Surrogate-model predictions (not calculations).

With ML-r2SCAN+rVV10, we obtain for the CaCl2(010)/Si(110) interface, coincidence cell 4 (remark: this method failed a lab check) a work of separation of 0.61 J/m².

Calculations on the ZrN(100)/hexagonal CdS(10-10) interface with ML-r2SCAN+rVV10 (remark: this method failed a lab check) yield a work of separation of 1.03 J/m².

With ML-r2SCAN+rVV10, we obtain for the Ca3PN(110)/HfS2(0001) interface (remark: this method failed a lab check) a work of separation of 0.85 J/m².

With ML-r2SCAN+rVV10, we obtain for the Cs2O(0001)/LaCuOS(101) interface (remark: this method failed a lab check) a work of separation of 0.38 J/m².

With ML-r2SCAN+rVV10, we obtain for the cubic GeTe(110)/CuNbO3(021) interface (remark: this method failed a lab check) a work of separation of 0.64 J/m².

With ML-r2SCAN+rVV10, we obtain for the AgCoO2(0001)/t-ZrO2(100) interface, coincidence cell 2 (remark: this method failed a lab check) a work of separation of 1.34 J/m².

With ML-r2SCAN+rVV10, we obtain for the BaMg2Sb2(0001)/LiNbO3(11-20) interface (remark: this method failed a lab check) a work of separation of 0.92 J/m².

With ML-r2SCAN+rVV10, we obtain for the CaCd2As2(0001)/ScPO4(100) interface (remark: this method failed a lab check) a work of separation of 0.49 J/m².

With ML-r2SCAN+rVV10, we obtain for the Cu(100)/La2SiO5(010) interface (remark: this method failed a lab check) a work of separation of 0.89 J/m².

Calculations on the PtCoO2(0001)/cubic TaN(100) interface with ML-r2SCAN+rVV10 (remark: this method failed a lab check) yield a work of separation of 5.42 J/m².

Calculations on the NaCl(100)/Ba2HfS4(001) interface with ML-r2SCAN+rVV10 (remark: this method failed a lab check) yield a work of separation of 0.41 J/m².

Calculations on the ThNi2(10-10)/MgSb2O6(101) interface with ML-r2SCAN+rVV10 (remark: this method failed a lab check) yield a work of separation of 4.07 J/m².